Machine-learning estimates for known or invented materials (not simulated directly)

[ML-r²SCAN+rVV10] Bi1 Li1 Se2 (space group P3̄m1): estimated electronic band gap = 1.3 eV
[ML-r²SCAN+rVV10] Cd3 In2 Mn1 Se8 (space group P3̄m1): Drude plasma frequency = 1.2 eV
[ML-DFT-r2SCAN] stack with Sc oxide between amorphous SiO₂ and amorphous HfO₂ (remark: a learned potential made the glass; this method failed a lab check; the HfO2 is largely crystalline): ΔV_T = -0.12 V
[ML-DFT-HSE06] Cl1 N1 Si1 (space group Pmmn): ε_∞ = 3.3
[ML-DFT-r2SCAN] film of LuPt on amorphous HfSiO₄ (remark: a learned potential made the glass; this method failed a lab check): effective work function (EWF) = 3.9 eV
[ML-r²SCAN+rVV10 with HSE06 band edges] RuAl(110) on top of Si₃N₄(0001) (α-silicon nitride structure): Φ_Bn = 4.0 eV
[ML-r²SCAN+rVV10] F1 O4 P1 Sn1 (space group Pnma), (210) surface: ionisation energy = 8.5 eV
[ML-DFT-r2SCAN] Ba2Os3O10 (space group C2/m): formation energy per atom = -1.7 eV atom⁻¹